Every entry in this file is a machine-learned estimate of what the listed functional would return, not a calculated or measured result. Some random noise has been added.

For reference, the surrogate r2SCAN segregation energy for the Sb_Ge substitutional defect located at the Ge(001)/Ni3Ge (Cu3Au type) boundary (remark: an idealized interface) is -1.11 eV.
System: the nearest-neighbour configuration of a single Sb atom replacing N and Ba on the Ga sublattice in GaN; functional: surrogate HSE06; neutral-state binding energy: about 0.0 eV.
Density functional theory with surrogate HSE06 puts the neutral-state binding energy for the Si_O substitutional defect next to Sc at a site normally held by Be in BeO (P63mc) at 4.43 eV.
At the surrogate r2SCAN level, the bulk-to-interface segregation energy for substitutional B on the Ge site at the Ge(001) face beneath a layer of PdGe (MnP type) (remark: an idealized interface) is about -0.55 eV.
For the nearest-neighbour configuration of the O monovacancy and Ge substituting for Cu in Cu2O (remark: all defects neutral), the defect-defect binding energy at the surrogate HSE06 level of theory is 1.1 eV.
We report the surrogate HSE06 defect-pair binding energy (all species neutral, positive for attraction) for one Ge atom in place of a host La atom and one Co atom in an interstitial position on neighbouring sites in La2O3 as about 2.36 eV.
The table lists the surrogate HSE06 neutral-pair binding energy for the Zn_i defect as a nearest neighbour of Au occupying one Si site in SiGe, ordered as zinc blende (the real alloy is random) as 1.8 eV.
Estimated work of adhesion (energy per area to part the interface into relaxed surfaces, leaving the impurity where the energy is lower) for a film of Rh(111) on MoN(10-11) (δ-MoN structure) with 3.1e14 C atoms per square centimetre at the interface (remark: this method has passed no lab check, and failed one on pairs that react) (surrogate r2SCAN+rVV10): about 3.4 J/m².
Question: For the Bi(0001)/B-ended CuAl2-type W2B(001) interface after the addition of H at a dose of 5.7e14 cm^-2 (remark: this method has passed no lab check, and failed one on pairs that react), what is the relaxed work of adhesion in surrogate r2SCAN+rVV10? Answer: 0.6 J/m2.
At the surrogate HSE06 level, the neutral binding energy (referenced to the two isolated neutral defects, positive if pairing is favoured) for Hf at a site normally held by In as a nearest neighbour of interstitial Zr in InP is 0.3 eV.
Next is the Cu(001)/V-ended 211 MAX-type V2AlC(0001) interface with S at a dose of 6.0e14 cm^-2 (remark: not checked against measurements), where surrogate r2SCAN puts the film-substrate work of separation (including relaxation, with the impurity remaining on the surface where it is more stable) at about 0.9 J/m2.
